We used a machine-learned model to estimate what the named method would give for every value below; these are not calculations or measurements. Some random noise has been added.

System: substitutional Zn on the Ge site at an interface site in the TiPt3/Ge(001) stack (remark: an idealized interface); functional: estimated r2SCAN; bulk-to-interface transfer energy (dopant energy at the best interface site minus that in the semiconductor): -0.9 eV.
The bulk-to-interface transfer energy (dopant energy at the best interface site minus that in the semiconductor) that estimated r2SCAN assigns to substitutional Sn at the interface of Si(110) with an overlayer of Zn (hcp) (remark: an idealized interface) is -0.6 eV.
The estimated r2SCAN number for the interfacial dopant segregation energy of N occupying one Si site placed at the Lu (hcp)-on-Si(110) interface (remark: an idealized interface) is -3.80 eV.
With estimated HSE06, the pair binding energy (neutral charge states, negative if unbound) for the O_i defect with Hf substituting for Ge as its nearest neighbour in germanium is 2.18 eV.
As for the Ni interstitial at the interface that Ge(001) forms with Mo3Ge (remark: an idealized interface), the energy of segregation (dopant at the optimal interface site minus dopant in the semiconductor) with estimated r2SCAN comes out at -2.36 eV.
For the H interstitial next to the P_O substitutional defect in quartz-type GeO2, we find the estimated HSE06 pair dissociation energy (energy needed to split the neutral pair into isolated neutral defects) to be 2.9 eV.
